Estimates for ideal, clean interfaces

Q: What does estimated r2SCAN+rVV10 give for the NiB (111) [Cmcm]/NaYS2 (10-14) [R-3m] interface (remark: this method failed a lab check: work of separation)?
A: The ideal work of separation is 0.74 J/m^2.